ML estimates (not first-principles results)

titanium dioxide (110) [P4₂/mnm] grown on copper aluminum ditelluride (110) by ML-r2SCAN+rVV10 (remark: this method failed a lab check) → work per unit area to separate the interface into two free surfaces 0.62 J m-2